Estimates, from a fitted model

# ML-estimated E_g [electron volts]; ML-estimated volume modulus [GPa]; ML-estimated atomic volume Ω [Å³]
Ag₃YCs₂Te₄: 1.66, 25.5, 33
BiCuK₂S₃: 1.25, 25.4, 26
Cd₂Ti₃MgGe₃O₁₅: 3.37, 128, 12.2
RbScC₂O₆ (P6₃mc): 5.36, 51, 13.2
ZnIn₂O₄: 3.07, 168, 12.6
Na₄BaAs₂: 1.12, 29.4, 27
AgCrTe2: 0.04, 45.6, 25
KSbAs₂S₆: 2.08, 18.4, 25
BiH₃S₃ (P6₃/m): 2.34, 16.3, 17.8
InGdTeO₆ (P-31c): 4.05, 139, 13.3
CuAg₂I₄: 2.02, 17.8, 33
K₃Bi₂F₀.₁₅Cl₈.₈₅ (Pnma): 3.12, 17.5, 30
WCdN₂: 1.04, 220, 11.6
Al₂Br₆OSn (P2₁/c): 4.00, 11.7, 31
Na₂TeBr₆: 2.29, 15.5, 32
Bi₈K₂S₁₃: 1.07, 35.1, 26
BaRb₂Ge₂S₆: 3.16, 20.5, 28
K₇.₆₅Cs₁.₃₅BiP₄S₁₆: 2.51, 16.7, 28
H₁.₆I₀.₄: 5.94, 5.1, 18.7
TeS₂O₉ (P2₁/c): 3.71, 20.7, 13.7
Sn₀.₉₈Ge₀.₀₂O: 1.28, 33.2, 18.3
LaCaTeO: 1.96, 63, 24
In₀.₁Be₀.₉₃Sb₀.₀₇Te₀.₉: 2.06, 56, 23
Tb₀.₉Eu₀.₁NiO₃: 0.42, 187, 10.8
WHfCsO₆ (Fd-3m): 3.58, 106, 15.8
YRbSe₂: 3.23, 39.3, 30
Li0.92Mg0.08NbO3: 3.88, 123, 10.7
BiLaO₃: 2.70, 74, 16.5
Ta₃LaSr₃S₁₂ (R-3m): 1.59, 54, 23
Ca₂LaTa₀.₉Nb₀.₁O₆: 4.47, 135, 13.8
Pb₀.₉₉₇₈Ba₀.₀₀₂₂S: 0.40, 54, 26
Sr₂Ni₀.₁₈Zn₀.₈₂TeO₆: 4.08, 139, 12.5